Estimates only: a machine-learned model predicted what each named method would give, and no value below is a calculation or measurement. Some random noise has been added.

Within estimated HSE06, the neutral binding energy (referenced to the two isolated neutral defects, positive if pairing is favoured) for Nb substituting for Si adjacent to the Ag interstitial in SiGe comes to about 2.50 eV.
The estimated HSE06 value of the pair binding strength (energy by which the neutral pair lies below its separate neutral constituents) for an interstitial F atom and Ag at a site normally held by La on neighbouring sites in rhombohedral LaAlO3 is 0.5 eV.
Property: bulk-to-interface segregation energy; system: the As-on-Si substitution at the interface that Si(111) forms with Rh2Sn (remark: an idealized interface); estimated r2SCAN value: -1.0 eV.
If you need the attachment energy (one extra neutral interstitial joining a neutral cluster, positive if bound) for a cluster of four N substituted next to a vacancy in silicon after capturing one Co atom in an interstitial position, estimated HSE06 gives about 0.3 eV.
The table lists the estimated r2SCAN work of separation for the interface between Rh(111) and TiSi(110) (FeB structure) containing 13.5 B atoms per square nanometre (remark: not checked against measurements) as about 3.3 J/m2.
Property: binding energy (separated minus paired, all defects neutral); system: a single La atom replacing Ge next to a single Cd atom replacing Ge in germanium; estimated HSE06 value: about 1.0 eV.
Estimated HSE06 predicts the binding energy (drop in energy from two distant neutral defects to one neutral pair) for a pair of adjacent defects in ZrO2 comprising interstitial Pt and a single Na interstitial to be 0.6 eV.
